Estimates for ideal, clean interfaces

compound & method & remark & work of separation [J/m²] \\
\hline
Pm-3m Po(100) on Pmc21 AlInN2(110) [wurtzite (10-10)] & ML-r2SCAN+rVV10 & this method failed a lab check: work of separation & 0.98 \\
rhombohedral NaLuS$_{2}$(10$\bar{1}$4) on a rhombohedral NaTmS$_{2}$(10$\bar{1}$4) substrate & ML-r2SCAN+rVV10 & - & 1.34 \\
Ce(001) on C(0001) (graphite structure) & ML-r2SCAN+rVV10 & this method failed its lab check & 0.84 \\
cubic HfN(100) on a hexagonal NbAu$_{2}$(10$\bar{1}$1) substrate & ML-r2SCAN+rVV10 & - & 2.61 \\
cubic TiIr$_{3}$(100) on a β-BaCu$_{4}$S$_{3}$(010) substrate & ML-r2SCAN+rVV10 & this method failed a lab check: work of separation & 2.25 \\
hexagonal SrP(10$\bar{1}$0) on a tetragonal LaCuOS(001) substrate & ML-r2SCAN+rVV10 & - & 1.8 \\
cubic La$_{2}$Hf$_{2}$O$_{7}$(110) on an orthorhombic Zn$_{2}$SnO$_{4}$(100) [spinel (110)] substrate & ML-r2SCAN+rVV10 & - & 1.09 \\
tetragonal Ir$_{3}$Si(001) on a cubic YMg(100) substrate & ML-r2SCAN+rVV10 & - & 4.73 \\
I4/mmm Ba2ZrO4(001) on Pnma SrSnO3(010) & ML-r2SCAN+rVV10 & - & 2.8 \\
Fe(110)/LaInO$_{3}$(010) (orthorhombic perovskite type) & ML-r2SCAN+rVV10 & this method failed a lab check: a work of adhesion's change between two substrates & 2.44 \\
Fm-3m NdSe(100) on Fm-3m LiCl(100) & ML-r2SCAN+rVV10 & this method failed a lab check: work of separation & 0.4 \\
L21 Co$_{2}$FeAl(100) on a rhombohedral Ca$_{2}$AsI(10$\bar{1}$4) substrate & ML-r2SCAN+rVV10 & this method failed a lab check: work of separation & 1.63 \\
rhombohedral MnTiO$_{3}$(10$\bar{1}$4) on a cubic ZrO$_{2}$(110) substrate & ML-r2SCAN+rVV10 & - & 1.68 \\
Pm-3m TiTc(100) on P213 RuSi(110) & ML-r2SCAN+rVV10 & this method failed a lab check: work of separation & 4.87 \\
Cmc21 WP2(021) on Pnma NiSi(111) & ML-r2SCAN+rVV10 & - & 2.51 \\
PbFCl-type NdSF(001) on a tetragonal ZnGa$_{2}$Se$_{4}$(100) substrate & ML-r2SCAN+rVV10 & - & 0.34 \\
cubic TiC(100) on a cubic SrTe(100) substrate & ML-r2SCAN+rVV10 & this method failed a lab check: work of separation & 0.48 \\
hexagonal Mg(10$\bar{1}$1) on a P-AuBr(001) substrate & ML-r2SCAN+rVV10 & this method failed a lab check: work of separation & 0.78 \\
cubic CoSi$_{2}$(111) on a monoclinic PbTi$_{3}$O$_{7}$(001) substrate & ML-r2SCAN+rVV10 & this method failed a lab check: work of separation & 1.68 \\
tetragonal Sn(110) on a rhombohedral NaYS$_{2}$(10$\bar{1}$4) substrate & ML-r2SCAN+rVV10 & this method failed a lab check: work of separation & 0.48 \\
cubic CoSi$_{2}$(111) on a cubic KBr(100) substrate & ML-r2SCAN+rVV10 & this method failed a lab check: work of separation & 0.42 \\
Pm-3m ScAl3(110) on Pm-3m NbIr3(110) & ML-r2SCAN+rVV10 & - & 6.28 \\
body-centered tetragonal In(101) on a tetragonal AgLaOS(001) substrate & ML-r2SCAN+rVV10 & this method failed a lab check: work of separation & 1.45 \\
orthorhombic MoP$_{2}$(010) on a tetragonal Pd$_{4}$S(100) substrate & ML-r2SCAN+rVV10 & - & 3.06 \\
fcc Ag(110) on a cubic LaSn$_{3}$(100) substrate & ML-r2SCAN+rVV10 & - & 1.61 \\
Pm-3m PrHg(111) on R-3m B6O(0001) & ML-r2SCAN+rVV10 & this method failed a lab check: work of separation & 3.27 \\
hexagonal SrAg$_{5}$(0001) on a trigonal Sc$_{2}$C(0001) substrate & ML-r2SCAN+rVV10 & - & 2.53 \\
CsCl-type PrCd(100) on a hexagonal WS$_{2}$(0001) substrate & ML-r2SCAN+rVV10 & this method failed a lab check: work of separation & 1.28 \\
B2 YAg(100) on a cubic SrMg(110) substrate & ML-r2SCAN+rVV10 & - & 1.72 \\
P4132 Nb3Al2C(110) on Cc Cu2SiS3(010) & ML-r2SCAN+rVV10 & this method failed a lab check: work of separation & 2.15 \\
P63/mmc Co(10-11) on Fm-3m LiI(100) & ML-r2SCAN+rVV10 & this method failed a lab check: work of separation & 0.64 \\
P4/nmm Ba2OTe(001) on F-43m BeS(110) & ML-r2SCAN+rVV10 & - & 0.36 \\